Estimates, from a fitted model

The ML-estimated band gap of the thallium lithium sodium sulfide Tl<sub>2.75</sub>Li<sub>0.25</sub>Na<sub>8</sub>S<sub>6</sub> is roughly 2.59 eV.

Rb<sub>2</sub>Sr(SeO<sub>4</sub>)<sub>2</sub> exhibits an ML-estimated band gap of 4.13 eV.

the Gd-Tl compound Gd<sub>3</sub>Tl is characterized by an ML-estimated melting point of 1397 K.

We note that the terbium iron boride TbFeB<sub>4</sub> (I4/mmm) has an ML-estimated lattice constant c of 6.48 Å.